* O8 Pt3 Sn1(203̄) (Pm, no. 6), from the bulk band edges: ML-DFT-r2SCAN IP 7.25 eV